Estimated by a model fitted to DFT

According to ML-estimated HSE06 hybrid DFT, the Be_Hf–Co_i complex in orthorhombic HfO2 [Pca21, no. 29] (remark: shallow levels aren't counted) has a transition level above valence band (-2/-3) of 5.49 eV.